{"compound": "glassy 49.3Al2O3–22.4SiO2–22.4BaO–6ZrO2 (mol%)", "method": "ML-r2SCAN+rVV10", "remark": "a learned potential made the glass", "E [GPa]": 95}
{"compound": "glassy Mg0.51Si0.49O0.368N0.748", "method": "ML-r2SCAN+rVV10", "remark": "a learned potential made the glass", "E [GPa]": 167}
{"compound": "melt-quenched amorphous W67Co16Fe17", "method": "ML-r²SCAN", "remark": "a learned potential made the glass; the modulus is about 15% above a fully relaxed glass's", "E [GPa]": 205}
{"compound": "amorphous Zr84Zn16 oxide", "method": "ML-r2SCAN+rVV10", "remark": "a learned potential made the glass", "E [GPa]": 135}
{"compound": "glassy 29.7La2O3–43.8HfO2–14.1Al2O3–12.5Lu2O3 (mol%)", "method": "ML-r2SCAN+rVV10", "remark": "a learned potential made the glass", "E [GPa]": 106}
{"compound": "glassy Nb18Ga30S52", "method": "ML-r2SCAN+rVV10", "remark": "a learned potential made the glass", "E [GPa]": 57}
{"compound": "melt-quenched amorphous Fe60Ti23B8P9", "method": "ML-r²SCAN", "remark": "a learned potential made the glass; the modulus is about 15% above a fully relaxed glass's", "E [GPa]": 141}
{"compound": "amorphous Co78Si13Fe9", "method": "ML-r²SCAN", "remark": "a learned potential made the glass; the modulus is about 15% above a fully relaxed glass's", "E [GPa]": 164}
{"compound": "amorphous Al71Zr15La14 oxide", "method": "ML-r2SCAN+rVV10", "remark": "a learned potential made the glass", "E [GPa]": 130}
{"compound": "glassy 46.8Bi2O3–31.2Nb2O5–16.5GeO2–5.5Al2O3 (mol%)", "method": "ML-r2SCAN+rVV10", "remark": "a learned potential made the glass", "E [GPa]": 59}
{"compound": "glassy 64.9HfO2–22.3La2O3–12.8Al2O3 (mol%)", "method": "ML-r2SCAN+rVV10", "remark": "a learned potential made the glass", "E [GPa]": 115}
{"compound": "glassy 63.9B2O3–29.5SiO2–6.6GeO2 (mol%)", "method": "ML-r2SCAN+rVV10", "remark": "a learned potential made the glass", "E [GPa]": 30}